Estimates for ideal, clean interfaces

Calculations on Nb(110)/fluorite-type NiSi2(110) with ML-predicted r2SCAN+rVV10 (remark: this method has passed no lab check, and failed one on pairs that react) yield a W_sep of 3.9 J/m^2.
With ML-predicted r2SCAN+rVV10, we obtain for PrMg2(110) on top of DyCl3(001) (remark: this method failed a lab check: work of separation) a W_sep of 1.2 J/m^2.
Calculations on CaO(100) on top of ScBO3(10-14) with ML-predicted r2SCAN+rVV10 yield a W_sep of 0.7 J/m^2.
Calculations on Ti(0001)/ζ-Fe2N-type Mo2C(111) with ML-predicted r2SCAN+rVV10 (remark: this method has passed no lab check, and failed one on pairs that react) yield a W_sep of 4.9 J/m^2.
Calculations on Pd2Ge(10-10) on top of TaNi2(001) with ML-predicted r2SCAN+rVV10 yield a W_sep of 3.7 J/m^2.
With ML-predicted r2SCAN+rVV10, we obtain for Pt2Ge3(100) on top of PtS(100) (remark: this method failed a lab check: work of separation) a W_sep of 2.7 J/m^2.
With ML-predicted r2SCAN+rVV10, we obtain for Pb(001)/CrB-type TaB(111) (remark: this method has passed no lab check, and failed one on pairs that react) a W_sep of 1.8 J/m^2.
Calculations on IrGe(001) on top of Ag(111) with ML-predicted r2SCAN+rVV10 yield a W_sep of 2.1 J/m^2.